| Compound | Symmetry | Case | Method | Remark | Result |
|---|---|---|---|---|---|
| YMg2Al | Pmmm | - | ML-DFT (r2SCAN) | - | stiffness matrix element C66 62 GPa |
| Ba₄V₄ZnO₁₅ | P1̄ | - | ML-DFT (r2SCAN) | - | Frohlich coupling strength for holes 11 |
| Hf₄AlFe | I422 | - | ML-DFT (r2SCAN) | - | reflectivity at 550 nm 53 % |
| CdPt₂S₃ | P3̄m1 | neutral missing sulfur atom | ML-DFT (r2SCAN) | - | net moment change per monovacancy (ΔM_vac) 0.00 μB |
| Sr₇Ge(BO₃)₆ | P4̄3m | - | ML-DFT (r2SCAN) | - | K 86 GPa |
| EuHg₂As₂ | P3̄m1 | - | ML-r²SCAN+rVV10 | - | K 53 GPa |
| Sr4MnNi4Ir6Pd8 | P-3m1 | - | ML-DFT (r2SCAN) | - | solar absorptance αs (opaque) 37 % |
| CsHoSrTe₃ | Cmcm | strontium-on-cesium antisite defect | ML-r²SCAN+rVV10 with HSE06 band edges | further charges may be stable; 4f levels left out | charge-state transition level (0/−) under the CBM 0.0 eV |
| Au2InAl | P21/m | - | ML-DFT (r2SCAN) | - | interband imaginary permittivity ε″ at 3 eV 9 |
| In2Sn2O7 | Fd-3m | - | ML-DFT (r2SCAN) | - | estimated minimum vertical gap between the valence and conduction bands 1.5 eV |
| ScMn3C | Pm-3m | - | ML-DFT (r2SCAN) | - | lattice vibrational free energy at 200 K 33 meV per atom |
| PH₂₇Ru₃C₁₆O₆ | P2₁2₁2 | - | ML-r²SCAN+rVV10 | - | E(VB) − E(VB−1) 0.00 eV |
| SrRh₂Ru₄ | P4₂/mnm | - | ML-DFT (r2SCAN) | - | interband imaginary permittivity ε″ at 1 eV 62 |
| Sc₂Cu₂Ni₂IrRh | P4/mmm | - | ML-DFT (r2SCAN) | - | interband imaginary permittivity ε″ at 0.75 eV 40 |
| CuBiInSe4 | Imma | - | ML-r²SCAN+rVV10 | - | estimated band-gap energy (incl. SOC) 0.0 eV |
| Cs5FeBiSbO7 | P-1 | - | ML-r²SCAN+rVV10 | - | net magnetic moment μ 0.00 μB/atom |
| LaAg2BiO2Se2 | P4mm | - | ML-DFT (r2SCAN) | - | birefringence magnitude 0.19 |
| GdIrO₃ | Pnma | - | ML-r²SCAN and HSE06 | - | strongest infrared line wavenumber 529 1/cm |
| LuTa₂ | P6₃/mmc | - | ML-DFT (r2SCAN) | - | crystallographic density Dx 14 g cm⁻³ |
| Ba₃TiSe₅ | I4/mcm | calculated at 300 K | ML-r²SCAN+rVV10 | - | lattice thermal conductivity at a grain size of 100 nm 0.6 W/(m K) |
| NCu₄Zn | Pmma | - | ML-DFT (r2SCAN) | - | D(EF) 0.26 per eV per atom |
| Pt₃Si₄ | C2/m | - | ML-DFT (r2SCAN) | - | crystallographic density Dx 10 g cm⁻³ |
| Nb₄GaSiC₂ | P6̄m2 | - | ML-DFT (r2SCAN) | - | interband imaginary permittivity ε″ at 5 eV 11 |
| Gd₄Si₃S₁₂ | I4̄3d | - | ML-hybrid DFT (HSE06) | - | crystallographic density Dx 4.3 g cm⁻³ |